Crystal	Space group	Method	Electron effective mass along the c axis [m_e]
Mg2BaTeO6	#148	ML-r²SCAN	0.59
Ga3In2Cu3P2S6	#121	ML-r2SCAN+rVV10	0.164
Nb4FeNiO12	#65	ML-r2SCAN+U	1.03
Ca2SrSbP	#99	ML-r2SCAN+rVV10	0.61